Rough figures, taken from calculations and perturbed at random

Task: estimate the approximate HSE result for the Li-vacancy pair (Li_{Zn}–V_{Zn}) in wurtzite ZnO (remark: Li_Zn–v_Zn(+1) can rearrange into a lower defect; a level of Li_Zn(0) may be missing; Li_Zn probably holds its hole too weakly here).
Answer: complex binding energy (positive means attraction) for p-type limit, EF = Ev 1 eV

Task: estimate the approximate HSE result for the C-Sn pair (C_{O}–Sn_{Hf}) in baddeleyite-type HfO2 (remark: some electrons of C_O–Sn_Hf(-4) may be the host's own).
Answer: complex binding energy (positive means attraction) for n-type limit, EF = Ec -1.14 eV

Q: What does approximate HSE give for the As-Ge pair (As_{N}–Ge_{Ga}) in alpha-GaN?
A: The complex binding energy (positive means attraction) for (As_{N}–Ge_{Ga})^+ formed from As_{N}^0 + Ge_{Ga}^+ is 0 eV.

Q: What does approximate HSE give for the P-H pair (P_{Ge}–H_{i}) in alpha-quartz GeO2 (space group P3121)?
A: The complex binding energy (positive means attraction) for (P_{Ge}–H_{i})^2+ formed from P_{Ge}^+ + H_{i}^+ is -0.86 eV.

Task: estimate the approximate HSE result for the Ga-P pair (Ga_{Si}–P_{Si}) in zinc-blende Si0.5Ge0.5 (long-range-ordered alloy) (remark: Ga_Si–P_Si(0) can rearrange into a lower defect; P_Si(+1) can rearrange into a lower defect).
Answer: complex binding energy (positive means attraction) for p-type limit, EF = Ev 0.45 eV

Q: What does approximate HSE give for Al on Ge's site next to interstitial F in diamond-cubic Ge (space group Fd-3m)?
A: The complex binding energy (positive means attraction) for p-type limit, EF = Ev is 1.55 eV.

Q: What does approximate HSE give for the Mo-O pair (Mo_{In}–O_{i}) in bixbyite In2O3?
A: The complex binding energy (positive means attraction) for (Mo_{In}–O_{i})^0 formed from Mo_{In}^+ + O_{i}^0 + e⁻ is 2.42 eV.

Q: What does approximate HSE give for the F-Y pair (F_{O}–Y_{Al}) in α-Al2O3?
A: The complex binding energy (positive means attraction) for neutral defects is 1.29 eV.

Q: What does approximate HSE give for the Sc-H pair (Sc_{Al}–H_{i}) in 2H-AlN?
A: The complex binding energy (positive means attraction) for neutral defects is -0.37 eV.

Task: estimate the approximate HSE result for N on O's site next to a vacancy of In in InGaZnO4 (space group P2/m) (an ordered alloy) (remark: the host may rearrange around v_In(0)).
Answer: complex binding energy (positive means attraction) for (N_{O}–V_{In})^+ formed from N_{O}^+ + V_{In}^0 5.16 eV

Task: estimate the approximate HSE result for the Si-O pair (Si_{Zr}–O_{i}) in monoclinic ZrO2 (space group P21/c).
Answer: complex binding energy (positive means attraction) for (Si_{Zr}–O_{i})^+ formed from Si_{Zr}^0 + O_{i}^+ 0.43 eV

Task: estimate the approximate HSE result for the B-O pair (B_{Si}–O_{i}) in beta-Si3N4 (space group P63/m) (remark: B_Si–O_i can rearrange into a lower defect).
Answer: complex binding energy (positive means attraction) for (B_{Si}–O_{i})^- formed from B_{Si}^- + O_{i}^0 0.38 eV